Surrogate-model predictions for known or invented materials.

Within ML-HSE06 hybrid DFT, an aluminum-on-sulfur antisite (Al_S) in AgAlS2 (Pna21) (remark: further charges may be stable) is found to have a donor level (+/0) above E_v of 1.8 eV.

Interstitial hydrogen (H_i) in Pt2SnS6 (C2/m) was studied in ML-DD-RSH-CAM (remark: further charges may be stable), where its donor level (+/0) above E_v equals 1.3 eV.